Estimates, from a fitted model

For each compound: ML-estimated energy of formation [eV/at.]; ML-estimated bulk modulus [GPa]
MgBa2Ge6O15 -2.35 90
YIn2 (P6/mmm) -0.57 62
Na4SiS4 -1.32 29
AlNa -0.06 32
Sr0.8Fe0.2O -2.74 100
SnHf3 (Pm-3n, #223) -0.38 120
In2Ni -0.20 90
Fe3Rb5F14 -2.84 30
chromium diarsenide -0.22 120
CdCa2N2 (I4/mmm, #139) -0.68 80
Al2Si3 -0.01 90
Co3YI9 -0.63 14
CBr 0.10 12
Co0.8Ni0.2Bi1.33 0.06 79
Ge6Br10O7 -1.23 12
SbTeBr -0.33 23
rhodium(III) bromide -0.59 24
CuNi2 -0.01 170
Mg2Zr -0.08 61
Cu2Cs3Cl7 -1.58 15
FeI3 -0.30 13
SrTe6O13 -1.38 42
Tl2Sc -0.33 62
RbTe2Hg3Br5Cl6 -0.81 15